# Output of a DFT surrogate for real and hypothetical materials (not simulated directly)

amorphous Zn61Hf34Al5 oxide / ML-r2SCAN+rVV10 (remark: a learned potential made the glass) / formation energy: -2.54 eV/atom
a-Zr0.39Al0.33Si0.28O1.357N0.318 / ML-r2SCAN+rVV10 (remark: a learned potential made the glass) / formation energy: -2.91 eV/atom
amorphous Fe72Si15P13 alloy / ML-r²SCAN (remark: a learned potential made the glass) / formation energy: -0.14 eV/atom
amorphous 35.1Ta2O5-64.9TeO2 (mol%) / ML-r2SCAN+rVV10 (remark: a learned potential made the glass) / formation energy: -2.17 eV/atom